Surrogate-model predictions for real and hypothetical materials:

ML-r2SCAN+rVV10 with HSE06 band edges gives orthorhombic CaTiO3(010) with a TaN(10-11) [P-62m] overlayer (remark: this method failed a lab check) an electron barrier of 0.31 eV.